Machine-learning estimates, not calculations

## hafnium zirconate (space group No. 7), P dopant on a Hf site neighboring a Mg dopant on a Zr site, ordered alloy phase
ML-predicted HSE06 results
association energy (positive if bound) for Mg_Zr (q = -2) + P_Hf (q = -1) → (Mg_Zr–P_Hf) (q = -3): 0.12 eV

## indium(III) phosphide, In vacancy defect neighboring an As dopant on an In site
ML-predicted HSE06 results
association energy (positive if bound) for EF = Ev + Eg/2: 1.47 eV

## beta-carborundum, P dopant on a Si site neighboring a Be dopant on a Si site
ML-estimated HSE06 results
association energy (positive if bound) for neutral pair from neutral constituents: 2.37 eV

## gallium(III) nitride, Co at an interstitial site neighboring a Na dopant on a Ga site
ML-estimated HSE06 results
association energy (positive if bound) for Na_Ga (q = -2) + Co_i (q = +2) → (Na_Ga–Co_i) (q = 0): 2.69 eV

## zinc(II) oxide, native O interstitial neighboring a Li dopant on a Zn site
ML-HSE06 results
association energy (positive if bound) for n-type limit, EF = Ec: 0.38 eV

## zinc-blende GaAs (space group F-43m), As on Ga's site next to a vacancy of Ga
estimated HSE06 results
association energy (positive if bound) for neutral pair from neutral constituents: 1.97 eV

## aluminium nitride, K at an interstitial site neighboring Cr at an interstitial site
surrogate HSE06 results
association energy (positive if bound) for neutral pair from neutral constituents: 1.35 eV

## α-quartz germanium oxide (space group No. 152), P dopant on a Ge site neighboring a C dopant on an O site
surrogate HSE06 results
association energy (positive if bound) for EF = Ev + Eg/2: 0.34 eV